Properties predicted by machine learning for known or invented materials:

With ML-r2SCAN with HSE06 band edges, we obtain for the CoGa3/AlGaN2(10-10) interface (remark: this method failed a lab check) an electron Schottky barrier of 1.85 eV.
With ML-optB86b-vdW, we obtain for KRb3Ge4Se12 (R-3m) a predicted energy gap of 1.10 eV.
With ML-r2SCAN+rVV10, we obtain for non-crystalline Al2O3-Nb2O5-Ta2O5 (24 mol% Nb2O5 and 21 mol% Ta2O5, balance Al2O3) (remark: a learned potential made the glass) a mass density of 4.83 g/cm3.
Calculations on HfPd2Zn (I4/mmm) with ML-r²SCAN yield a predicted energy gap of 0.00 eV.
Calculations on Pt(111) on W2C(101) (ζ-Fe2N structure) with ML-r2SCAN+rVV10 (remark: this method failed a lab check) yield an interfacial cleavage energy of 4.42 J m⁻².
With ML-r²SCAN, we obtain for Dy3Y4Ge4 (#71) a G-modulus of 46.4 GPa.
With ML-r²SCAN, we obtain for the (20-1) surface plane of Sr2ThNb2WO12 (#15) (from the bulk band edges) an E_vac − E_VBM of 7.44 eV.
With ML-r2SCAN+rVV10 with HSE06 band edges, we obtain for Co(0001) on LiTaO3(11−20) (lithium niobate structure) an electron Schottky barrier of 1.47 eV.
Calculations on Be4Ga8SiMo3N16 (#1) with ML-r2SCAN, quasi-harmonic to first order yield a mean linear thermal expansion coefficient at 300 K from r2SCAN of 4.3 ×10⁻⁶ K⁻¹.
With ML-HSE06, we obtain for Li2PtS3 (P-31m) an electronic dielectric constant of 7.99.
With ML-r²SCAN, we obtain for WMo2GaSi5 (#5) a G-modulus of 161 GPa.
With ML-r²SCAN, we obtain for the (10-11) surface plane of ThTi2Rh9 (#188) a surface formation energy of 2.24 J m⁻².
With ML-r2SCAN+D3, we obtain for non-crystalline As5Ga9Ge38S14Te34 (remark: a learned potential made the glass) a formation energy per atom of -0.07 eV per atom.
With ML-r²SCAN, we obtain for ZnAg2Cd (#225) an intrinsic resistivity at 300 K of 5.5 μΩ cm.
With ML-r²SCAN, we obtain for Rb4KNp3O12 (#2) (remark: without LO-TO splitting) a highest phonon wavenumber at q = 0 (without LO–TO splitting) of 776 1/cm.
With ML-r2SCAN with HSE06's shift, we obtain for amorphous Ti63Si37 oxide (remark: a learned potential made the glass; this method failed a lab check) a predicted Tauc bandgap E_g of 4.34 eV.
Calculations on the LuSi/AlAs(001) interface with ML-r2SCAN with HSE06 band edges (remark: this method failed a lab check) yield an electron Schottky barrier of 0.57 eV.
Calculations on Ni16O15(OH)2 (P-3m1) with ML-r2SCAN+U yield a G-modulus of 92 GPa.
With ML-HSE06+SOC, we obtain for Ga4SiSeS3 (#5) a hole effective mass m_h* of 0.77 m₀.
With an ML model of a dielectric-dependent hybrid+SOC, we obtain for Ba0.5Pb0.5Zr0.5Ti0.5O3/NaSbO3 on SrHfO3(001) (remark: this method failed a lab check) a valence band offset of Ba0.5Pb0.5Zr0.5Ti0.5O3 with respect to NaSbO3 of 1.00 eV.
With ML-GGA-PBEsol, we obtain for V3Ag11Te18 (P6/mmm) an intrinsic resistivity at 300 K of 165 μΩ cm.
Calculations on the (100) surface plane of CrVMoO7 (#2) with ML-r²SCAN yield an E_vac − E_VBM of 7.15 eV.
Calculations on the (11-20) surface plane of NaSc2AsS2 (#160) with ML-r²SCAN yield an E_vac − E_VBM of 4.51 eV.
With ML-r2SCAN with HSE06's shift, we obtain for non-crystalline Zr0.67La0.33OxNy (N/(N+O) = 0.44) (remark: a learned potential made the glass; this method failed a lab check) a predicted Tauc bandgap E_g of 3.09 eV.
Calculations on a copper-site vacancy in Cu2InAlTe4 (#121) with ML-r2SCAN+rVV10 with HSE06 band edges (remark: further charges may be stable) yield a (0/-) thermodynamic transition level above the valence band edge of 0.03 eV.
With ML-r2SCAN+rVV10, we obtain for the (100) surface plane of NiHf4SiBi3 (#215) a surface formation energy of 1.07 J m⁻².
With ML-GW (G0W0 from r2SCAN), we obtain for Ca2Lu2O5 (Ima2) a predicted energy gap of 5.16 eV.
With ML-r²SCAN, we obtain for Sr5ZnO6 (C2/m) a r2SCAN electronic dielectric constant of 3.77.
With ML-r2SCAN+U, we obtain for Na2MgFeO4 (P2/c) a B_0 of 115 GPa.
Calculations on the (111) surface plane of W3Sn (#223) with ML-r2SCAN+rVV10 yield a workfunction of 4.43 eV.
With ML-r²SCAN, we obtain for the (01-15) surface plane of Mg4Ag3Bi (#166) a workfunction of 3.86 eV.
Calculations on CaTi2Ir3 (P4/mmm) with ML-r²SCAN yield a formation energy from the elements of -0.83 eV per atom.